This document contains no calculations or measurements, only machine-learned estimates of what each named method would give. Some random noise has been added.

Result for the complex formed when a single Ti interstitial joins a single S2V defect in diamond cubic silicon, ML-hybrid DFT (HSE06) level, incremental binding energy (separate cluster and interstitial minus the combined complex, all neutral): 2.11 eV.
With ML-DFT (r2SCAN), the segregation energy per dopant atom for interstitial Hf at the interface that Ge(001) forms with Er5Si3 (Mn5Si3 type) (remark: an idealized interface) is -2.8 eV.
We report the ML-hybrid DFT (HSE06) binding energy (positive if they attract) (between neutral defects) for Fe on a lattice site complexed with Li at an interstitial site in diamond cubic silicon as 1.5 eV.
Using ML-hybrid DFT (HSE06), we find that the association energy (positive means attraction) for neutral defects for F on As's site next to interstitial Sc in cubic BAs (F-43m) is about 3.14 eV.
We report the ML-r2SCAN+rVV10 relaxed interfacial work of separation for the Ni(111)/AlF3(11-20) junction incorporating 1/4 ML of Al (remark: this method failed a lab check: a work of adhesion's change between two substrates) as about 0.56 J/m2.
Within ML-r2SCAN+rVV10, the impurity-modified work of separation for corundum-type Al2O3(01-12) covered first with O at 1.86 monolayer coverage and then with Ga(010) (remark: this method failed a lab check: a work of adhesion's change between two substrates) comes to 2.0 J/m2.
